interface between Ti5Ge3 and Si(110); ML-DFT-r2SCAN; interfacial energy γ 0.4 J m⁻²